| formula | symmetry | case | method | result |
|---|---|---|---|---|
| AlSiS₃ | C2/m | - | ML-r2SCAN | predicted band gap 2.51 eV |
| BeMgSi₂N₄ | I4̄ | temperature: 300 | ML-r²SCAN+rVV10 | Tr(κL)/3 of the isotopically pure material at room temperature (BTE, r2SCAN functional) 74 W/mK |